Properties predicted by machine learning for materials that may not exist (not simulated directly)

[ML-r2SCAN+rVV10] Au3NbTe4 [Fmm2]: predicted energy gap = 0.61 eV